rhombohedral TiBaTe2 (R-3m, #166) by ML-r2SCAN meta-GGA => shear modulus μ 22.7 GPa
AsP2Ru3Se8O4 (R3m) by ML-r²SCAN+U => ΔH_f -0.74 eV atom⁻¹